formula  space group  case  method  remark  result
triclinic B$_{6}$H$_{9}$MnI$_{2}$N$_{3}$S  P$\bar{1}$, No. 2  -  ML-r2SCAN+rVV10  -  electron effective mass 9 m_e
tetragonal RuZrAu$_{2}$  P4mm, No. 99  neutral V$_{Ru}$ defect, Ru-rich  ML-DFT (r2SCAN)  -  formation energy 1.0 eV
CaMo(BO3)2  R-3  -  ML-hybrid DFT (HSE06)  -  predicted band gap 1.9 eV
hexagonal B$_{12}$SbN$_{3}$O$_{12}$  P6$_{3}$/m, No. 176  -  ML-r2SCAN+rVV10  -  bulk modulus 42 GPa
tetragonal LaScSnB$_{20}$W$_{7}$  P4/nmm, No. 129  -  ML-DFT (r2SCAN)  -  shear modulus 162 GPa
monoclinic BaZnGaF$_{7}$  P2$_{1}$/c, No. 14  S$_{F}$ defect  ML-r2SCAN with HSE06 band edges  further charges may be stable  transition level above valence band (0/-1) 3.7 eV
RuAl (110) on top of TaN (10$\bar{1}$0) (tungsten carbide structure)  -  -  ML-r2SCAN+rVV10  this method failed a lab check  work of separation 2.9 J/m²
Rb3CdCl5  C2/m  (001) surface  ML-r2SCAN+rVV10  -  ionization potential 6.5 eV
tetragonal Sr$_{2}$Rh$_{4}$B  I4/mmm, No. 139  -  ML-DFT (r2SCAN)  -  predicted band gap 0.0 eV
tetragonal InAuAl$_{2}$ (112)  P4/mmm, No. 123  -  ML-RPBE  -  adsorption energy of N by RPBE -0.5 eV
monoclinic AcTmS$_{3}$  P2$_{1}$/m, No. 11  -  ML-r2SCAN and r2SCAN+rVV10  -  static dielectric constant 17
Bi2AsRhO4  P4/mmm  -  ML-hybrid DFT (HSE06)  -  predicted band gap 0.0 eV
melt-quenched amorphous germanium bismuth oxide (Ge$_{0.52}$Bi$_{0.48}$O$_{1.76}$)  -  -  ML-r2SCAN+rVV10  a learned potential made the glass  formation energy -1.6 eV/atom
tetragonal ZrTi$_{2}$Pd$_{3}$  P4/mmm, No. 123  neutral V$_{Zr}$ defect, Zr-rich  ML-DFT (r2SCAN)  -  formation energy 2.0 eV
NiAl (110)/single-layer GeS contact  -  -  ML-r2SCAN+rVV10  -  unrelaxed work of separation 1.3 J/m²
hexagonal NdAlGa$_{2}$Os (0001)  P6$_{3}$/mmc, No. 194  -  ML-DFT (r2SCAN)  -  work function 3.2 eV